Compound, Symmetry, Case, Theory, Solution energy referenced to the solute's elemental chemical potential [eV]
Bi, R-3m, isolated W solute atom, ML-r2SCAN+rVV10, 3.96